Output of a DFT surrogate for possibly hypothetical materials (not calculations).

At the ML-r²SCAN+rVV10 level, Mg3Tl2Cl8 (C2/m, #12) shows a m_h* of 1.41 m0.
At the ML-r²SCAN level, Ba8Sn12Ge5Te15Se10 (P-1, #2) shows a m_h* of 0.58 m0.
According to ML-r²SCAN, Ag3TaTe4 (Pmm2, #25) has a m_h* of 0.52 m0.
At the ML-r²SCAN level, Cs2PbZnO4 (Pc, #7) shows a m_h* of 4.5 m0.
At the ML-r²SCAN level, K2ScIO6 (Fm-3m, #225) shows a m_h* of 2.44 m0.
At the ML-r²SCAN level, TlCaF3 (R3c, #161) shows a m_h* of 5.1 m0.
According to ML-r²SCAN, KMnScS3 (Cmcm, #63) has a m_h* of 3.5 m0.
According to ML-r²SCAN, SrZnAsF (P4/nmm, #129) has a m_h* of 0.53 m0.
At the ML-r²SCAN level, SrY2S2F4 (I4/mmm, #139) shows a m_h* of 0.77 m0.
According to ML-r²SCAN, K3BiSe4S3 (Pnma, #62) has a m_h* of 3.01 m0.
According to ML-r²SCAN+U, Bi2CuCoO6 (P2_1/m, #11) has a m_h* of 2.45 m0.
At the ML-r²SCAN level, ZnMnTeO6 (P312, #149) shows a m_h* of 3.4 m0.
At the ML-r²SCAN level, Y8Sc7FeO32 (P6_3/mmc, #194) shows a m_h* of 3.7 m0.
At the ML-r²SCAN+rVV10 level, C22H38As6MnI8O4P (P-1, #2) shows a m_h* of 13.5 m0.
According to ML-r²SCAN, Li7Ag14PdF51 (C2/m, #12) has a m_h* of 8.5 m0.
According to ML-r²SCAN+rVV10, C7H5BrI4 (P-1, #2) has a m_h* of 2.94 m0.
At the ML-r²SCAN level, Cs2ZrF6 (P-3m1) shows a m_h* of 21.4 m0.
At the ML-r²SCAN+rVV10 level, C12H20BrN5 (P-1, #2) shows a m_h* of 10.5 m0.
At the ML-r²SCAN+rVV10 level, LiHg2GaS4 (I-42m, #121) shows a m_h* of 0.91 m0.
According to ML-r²SCAN+U, K3MnPu2O9 (P-1, #2) has a m_h* of 3.5 m0.
At the ML-r²SCAN level, NaPdPtO4 (Imma) shows a m_h* of 3.20 m0.
According to ML-r²SCAN+U, Ba2V3O8 (Pba2, #32) has a m_h* of 9.8 m0.
At the ML-r²SCAN+rVV10 level, RbBr (Cmcm) shows a m_h* of 2.45 m0.
At the ML-r²SCAN+rVV10 level, NiGeSe3 (C2/m, #12) shows a m_h* of 1.54 m0.